Estimates from a network trained on simulations for possibly hypothetical materials (not calculations).

compound  space group  case  functional  result
IrP3O9  P-1  (1-11) surface, from the bulk band edges  ML-hybrid DFT (HSE06)  ionization potential (IP) 8.05 eV
TiAg4IrAuO8  Imm2  -  ML-DFT (r2SCAN)  estimated VBM–CBM gap 0.00 eV